Every entry in this file is a machine-learned estimate of what the listed functional would return, not a calculated or measured result. Some random noise has been added.

As for Mo at an interstitial site at the interface between amorphous Lu0.8Ti0.2O1.6 and Si(001) (remark: an idealized interface; a learned potential made the glass), the segregation energy (minimum dopant energy over interface sites minus its energy within the semiconductor) with ML-r2SCAN comes out at 0.1 eV.
For La(111) bonded to TiN(001) (rock salt structure) with P impurities at 4.5e14 cm⁻² in between (remark: not checked against measurements), the relaxed separation work expected from ML-r2SCAN is 0.85 J/m2.
For reference, the ML-HSE06 binding energy (drop in energy from two distant neutral defects to one neutral pair) for substitutional Ta on the Ti site paired with one As atom in place of a host O atom at nearest-neighbour distance in anatase TiO2 is 1.0 eV.
Checked the ML-HSE06 binding energy (energy released when two neutral defects form a neutral pair) for a complex of As at a site normally held by Ge and Al at a site normally held by Ge at nearest-neighbour separation in germanium and got 1.6 eV.
